Machine-learning estimates for possibly hypothetical materials (not calculations).

formula  space group  case  functional  migration barrier [eV]
monoclinic Nd₃Si₂Se₈I  C2/c  iodine vacancy (v_I) diffusion, ion charge: -1, path: the easiest  ML-r2SCAN on a learned potential's paths  1.46
benitoite-type BaSi₄O₉  -  barium vacancy (v_Ba) diffusion, ion charge: 2, path: the easiest  ML-r2SCAN on a learned potential's paths  2.04
orthorhombic Ac₃TaO₇  Cmcm  interstitial tantalum diffusion, ion charge: 1, path: the easiest  ML-r2SCAN on a learned potential's paths  1.62
rhombohedral K₂ZrW₃O₁₂  R3̄m  interstitial zirconium diffusion, ion charge: 2, path: the easiest  ML-HSE06 on a learned potential's paths  2.02
orthorhombic Sr₂HfO₄  Pbam  strontium vacancy (v_Sr) diffusion, ion charge: 2, path: the easiest  ML-HSE06 on a learned potential's paths  0.62
orthorhombic Ba₃Ag₂Bi₆PdAu₆  Pccm  interstitial gold diffusion, path: the easiest  ML-r2SCAN on a learned potential's paths  0.32
BeS  F-43m  Be migration by the interstitial mechanism, charge: 2, path: the easiest  ML-r2SCAN on a learned potential's paths  0.77
KNa2PO4  Pna21  K migration by the vacancy mechanism, charge: 1, path: the easiest  ML-r2SCAN on a learned potential's paths  0.51
Hf5Ga3Ir  P63/mcm  Hf migration by the interstitial mechanism, path: the easiest  ML-r2SCAN on a learned potential's paths  0.57
monoclinic C₄H₁₂SbNY₅  Cc  antimony vacancy (v_Sb) diffusion, ion charge: 1, path: the easiest  ML-r2SCAN+rVV10 on a learned potential's paths  1.52
cubic Mg₁₅ZnO₁₆  Im3̄m  magnesium vacancy (v_Mg) diffusion, ion charge: 2, path: the easiest  ML-HSE06 on a learned potential's paths  1.87
C28H24O4S4  P-1  C migration by the vacancy mechanism, charge: 2, path: the easiest  ML-HSE06 on a learned potential's paths  0.90
cubic Cd₄S₃Se  P4̄3m  interstitial selenium diffusion, path: the easiest  ML-HSE06 on a learned potential's paths  0.50
monoclinic BaTeLa₄  C2/c  barium vacancy (v_Ba) diffusion, ion charge: 2, path: the easiest  ML-HSE06 on a learned potential's paths  0.70
orthorhombic LiCaAl₇Ga₇Sb₁₅  Imm2  interstitial aluminum diffusion, ion charge: 3, path: the easiest  ML-HSE06 on a learned potential's paths  0.70
α-Mg₃N₂  -  nitrogen vacancy (v_N) diffusion, ion charge: -3, path: the easiest  ML-r2SCAN on a learned potential's paths  2.32
tetragonal BaWO₄  I4₁/a  interstitial barium diffusion, ion charge: 2, path: the easiest  ML-HSE06 on a learned potential's paths  0.19
BaSnSb2S6  P-31c  Ba migration by the vacancy mechanism, charge: 2, path: the easiest  ML-HSE06 on a learned potential's paths  1.17
trigonal CuC₅  P3̄m1  carbon vacancy (v_C) diffusion, path: the easiest  ML-r2SCAN on a learned potential's paths  1.04
CdHgSe2  R3m  Se migration by the interstitial mechanism, path: the easiest  ML-r2SCAN+rVV10 on a learned potential's paths  0.16
Mn3Sn  P63/mmc  Mn migration by the vacancy mechanism, path: the easiest  ML-r2SCAN on a learned potential's paths  0.74
trigonal MgZnSe₂  P3c1  zinc vacancy (v_Zn) diffusion, ion charge: 2, path: the easiest  ML-HSE06 on a learned potential's paths  1.00
NiRh3  P4/mmm  Rh migration by the vacancy mechanism, path: the easiest  ML-r2SCAN on a learned potential's paths  1.52
orthorhombic Y₂MnNiB₄  Cmcm  interstitial boron diffusion, path: the easiest  ML-r2SCAN on a learned potential's paths  1.26
V4FeRh  P4/mmm  Fe migration by the vacancy mechanism, path: the easiest  ML-r2SCAN on a learned potential's paths  1.26
orthorhombic Zn₂HgS₃  Fdd2  zinc vacancy (v_Zn) diffusion, ion charge: 2, path: the easiest  ML-HSE06 on a learned potential's paths  1.14
orthorhombic Ca₃SiO  Pnma  interstitial calcium diffusion, ion charge: 2, path: the easiest  ML-HSE06 on a learned potential's paths  0.24
orthorhombic LiSiAsTe  Pca2₁  interstitial lithium diffusion, ion charge: 3, path: the easiest  ML-HSE06 on a learned potential's paths  0.22
RbWSbO6  Ima2  O migration by the vacancy mechanism, charge: -2, path: the easiest  ML-HSE06 on a learned potential's paths  0.98
monoclinic Mg₂CoTa₂O₈  C2/c  cobalt vacancy (v_Co) diffusion, ion charge: 3, path: the easiest  ML-HSE06 on a learned potential's paths  1.34
Ra2Nb2TeO10  Pbca  Ra migration by the interstitial mechanism, charge: 2, path: the easiest  ML-HSE06 on a learned potential's paths  1.20
tetragonal MgAl₃O  P4/mmm  interstitial aluminum diffusion, path: the easiest  ML-r2SCAN on a learned potential's paths  0.36